Machine-learning estimates.

Formula  Theory  Valence band offset of the film with respect to the substrate [eV]
SnO2(101) [P42/mnm] deposited on AgCuS(100) [Cmcm]  ML-r2SCAN+rVV10 with HSE06 band edges  -2.60